Estimates, from a fitted model

Columns: ML-estimated thermal conductivity κ [W/m·K]; ML-estimated Debye temperature [kelvin]; ML-estimated Young modulus [GPa]
PtSi<sub>2</sub>: 30, 361, 188
Y<sub>6</sub>Yb<sub>4</sub>O<sub>15</sub>: 5.2, 439, 183
LaSbTe<sub>2</sub>O: 1.2, 183, 56
Al<sub>2</sub>Sr<sub>3</sub>Te<sub>6</sub>: 0.75, 170, 37.7
Tl<sub>3</sub>K<sub>3</sub>SbPSe<sub>7</sub>: 0.36, 131, 20.6
Nd<sub>3</sub>TiSb<sub>4.9</sub>As<sub>0.1</sub>: 9, 239, 98
CaAg<sub>0.558</sub>Cu<sub>1.302</sub>P<sub>2</sub>: 13, 315, 113
NaCdN: 5.8, 341, 99
Sc<sub>2</sub>SrCs<sub>2</sub>Te<sub>5</sub>: 0.8, 164, 38.1
Si<sub>2</sub>Au: 16, 321, 129
Ca3F16V2: 2.3, 329, 49.4
Sb<sub>2</sub>Sn<sub>2</sub>Se<sub>3</sub>S<sub>2</sub>: 0.8, 197, 43.7
TlCoPtS4: 2.4, 233, 71
Cd<sub>0.96</sub>Be<sub>0.04</sub>Te (No. 216): 2.9, 161, 38.8
Si<sub>2.7</sub>Sn<sub>0.3</sub>N<sub>4</sub>: 19, 823, 288
Cu0.5335K0.0165Ag0.4InTe2: 1.5, 176, 44.0